Q: What does ML-r2SCAN+rVV10 with HSE06 band edges give for a F-on-S substitution (F_S) in NiCoCr4S8 (space group F-43m, no. 216) (remark: further charges may be stable)?
A: The donor level (+1/0) above Ev is 1.1 eV.

Task: estimate the ML-hybrid DFT (HSE06) result for H in an interstitial position (H_i) in hafnium nickel tin (space group F-43m, no. 216) (remark: further charges may be stable).
Answer: donor level (+1/0) above Ev 0.4 eV

Q: What does ML-r2SCAN with HSE06 band edges give for an Al-on-Mg substitution (Al_Mg) in double perovskite calcium magnesium tungstate (remark: further charges may be stable)?
A: The donor level (+1/0) above Ev is 4.1 eV.

Q: What does ML-hybrid DFT (HSE06) give for H in an interstitial position (H_i) in aluminium titanate (space group Cmcm, no. 63) (remark: further charges may be stable)?
A: The donor level (+1/0) above Ev is 3.7 eV.

Q: What does ML-hybrid DFT (HSE06) give for O on As's site in Ca2MgAs2 (space group Cmc21) (remark: further charges may be stable)?
A: The donor level (+1/0) above Ev is 1.5 eV.

Q: What does ML-r2SCAN with HSE06 band edges give for a Cl-on-O substitution (Cl_O) in BaZn2(PO4)2 (space group P21/c, no. 14) (remark: further charges may be stable)?
A: The donor level (+1/0) above Ev is 4.1 eV.

Q: What does ML-DD-RSH-CAM give for Si on Ga's site in GaAlSe3 (space group Pna21) (remark: further charges may be stable)?
A: The donor level (+1/0) above Ev is 2.5 eV.

Task: estimate the ML-hybrid DFT (HSE06) result for Cr on Cd's site in Cd2OSe (space group I-42d) (remark: further charges may be stable).
Answer: donor level (+1/0) above Ev 0.7 eV

Task: estimate the ML-hybrid DFT (HSE06) result for F on S's site in Cd5OS4 (space group I-4m2) (remark: further charges may be stable).
Answer: donor level (+1/0) above Ev 1.7 eV

Task: estimate the ML-DFT (r2SCAN) result for an O-on-P substitution (O_P) in gallium(III) phosphide (space group F-43m, no. 216) (remark: further charges may be stable).
Answer: donor level (+1/0) above Ev 1.2 eV

Task: estimate the ML-r2SCAN with HSE06 band edges result for an Al-on-Zn substitution (Al_Zn) in MgZn3S4 (space group I-42m, no. 121) (remark: further charges may be stable).
Answer: donor level (+1/0) above Ev 3.6 eV

Q: What does ML-DD-RSH-CAM give for a Sn-on-Al substitution (Sn_Al) in Ta4Al3CrI8 (space group P1, no. 1) (remark: further charges may be stable)?
A: The donor level (+1/0) above Ev is 0.6 eV.